Estimates, from a fitted model

# ML-estimated Vickers hardness [GPa]; ML-estimated shear modulus [GPa]
BNdOs$_{3}$, 10.9 85
Co$_{5}$Ge$_{2}$Si (I4/mcm, no. 140), 7.9 82
Co$_{3}$Te$_{4}$ (Fd-3m, no. 227), 3.74 36.0
AuCeMoRh, 3.61 31.9
SrSe$_{0.98}$Te$_{0.02}$, 1.54 29.5
Ti$_{0.4}$V$_{0.6}$C, 34.0 204
Sn$_{0.4}$Ge$_{0.6}$IrS, 9.2 90
CsGe$_{2}$S, 1.41 9.3
Mn$_{9}$O$_{25}$Zn$_{7}$, 9.7 64
BaCaMg$_{4}$Sn$_{3}$, 2.61 29.5
Pt2Ge, 4.08 54
Au$_{2}$FeSb$_{2}$, 2.31 25.3
Mn2GaB2, 7.1 94
Ga41W8, 4.56 55
Ni3O2Cl2, 3.52 33.0
Ti$_{0.81}$Nb$_{0.19}$C, 31.3 201
Co$_{2}$Ge$_{3}$K$_{8}$, 1.12 6.9
KErP2O6, 5.6 28.7
AuInV, 2.89 42.1
Al$_{5}$Be$_{26}$In$_{8}$Tm$_{2}$, 9.2 75
Cu$_{5}$GeP$_{2}$, 4.62 44.9
Cr$_{3}$N$_{2}$, 16.1 149
Ni$_{0.89}$Cr$_{1.11}$FeAs, 5.1 58
Ce$_{5}$Si$_{3}$ (I4/mcm, no. 140), 3.97 29.2